Surrogate-model predictions

surrogate HSE06 predicts that Cu substituting for Ga with one Mn atom in place of a host Ga atom as its nearest neighbour in wurtzite GaN in P63mc has a complex binding energy with E_F at the conduction band's bottom of -0.88 eV. estimated HSE06 gives germanium at a titanium site next to a Sc_Ti substitution in tetragonal SrTiO3 a charge-neutral pair binding energy of -0.14 eV. ML-estimated HSE06 gives a nearest-neighbor pair of a missing nitrogen atom and phosphorus on the nitrogen site in w-AlN a binding energy at E_F = the valence band's top of -0.97 eV. ML-HSE06 predicts that a nearest-neighbor pair of yttrium in place of one magnesium atom and a scandium atom occupying a magnesium site in MgO in Fm-3m has a reaction energy gain for Sc_Mg(0) + Y_Mg(0) + e⁻ → Sc_Mg–Y_Mg(-1) of 0.72 eV. ML-HSE06 predicts that a single Li interstitial directly beside a single Re atom replacing Hf in HfO2 in Pca21 has a binding energy (positive if they attract) (between neutral defects) of 1.51 eV. ML-estimated HSE06 predicts that a nearest-neighbor pair of a S atom occupying an O site and a Ge_Zn substitution in wurtzite ZnO in P63mc has a reaction energy gain for Ge_Zn(+2) + S_O(0) → Ge_Zn–S_O(+2) of -0.06 eV. ML-predicted HSE06 predicts that a single P atom replacing La with a single Hf atom replacing La as its nearest neighbour in hexagonal La2O3 has an energy gain upon Hf_La(0) + P_La(-3) → Hf_La–P_La(-3) of 0.81 eV. ML-estimated HSE06 predicts that a missing C atom next to a K interstitial in 4H-SiC has a binding energy (positive if they attract) (v_C(+2) + K_i(+1) → v_C–K_i(+3)) of -0.19 eV. surrogate HSE06 gives substitutional phosphorus on the oxygen sublattice beside fluorine on the oxygen site in cuprite (Cu2O) a charge-conserving binding energy for F_O(+1) + P_O(0) → F_O–P_O(+1) of 0.17 eV. ML-predicted HSE06 predicts that a complex of Na in place of one Zr atom and an extra, interstitial O atom in monoclinic ZrO2 has a pair binding energy (Na_Zr(-3) + O_i(0) → Na_Zr–O_i(-3)) of 0.65 eV. ML-HSE06 predicts that substitutional Si on the B site and Br at a site normally held by N on neighbouring sites in bulk hexagonal BN has a binding energy (positive if they attract) (between neutral defects) of 1.69 eV. ML-predicted HSE06 gives Nb on Si's site next to Ti on Si's site in β-Si3N4 a binding energy for E_F pinned at the conduction band's bottom of -0.36 eV. surrogate HSE06 gives the nearest-neighbour pair of interstitial Na and substitutional Al on the Si site in Si-I a neutral complex dissociation energy of 1.71 eV. surrogate HSE06 gives the first-neighbour pair formed by interstitial Mn and Re on the Ti sublattice in anatase TiO2 in I41/amd a pair binding energy at total charge +2 of 0.35 eV. surrogate HSE06 predicts that a Cu_Si substitution next to nitrogen at an oxygen site in α-quartz SiO2 has an association energy for Cu_Si(0) + N_O(+1) → Cu_Si–N_O(+1) of 3.89 eV. surrogate HSE06 predicts that B at an Al site next to a Na_i interstitial in α-Al2O3 has a binding energy of the +2 complex of 0.25 eV.